Rough figures, taken from calculations and perturbed at random

## HfZrO4 in Pc, Al on the Zr site next to La on the Hf site, an ordered alloy
approximate HSE06 results
remark: the host may rearrange around Al_Zr–La_Hf(+2); the host may rearrange around Al_Zr–La_Hf(+1)
energy of the +2/+1 transition above the valence band top: 0.86 eV

## silicon, complex of one F atom in an interstitial position and a single Pt atom replacing Si at nearest-neighbour separation
approximate HSE06 results
position of the 0/-1 level above the VBM: 0.95 eV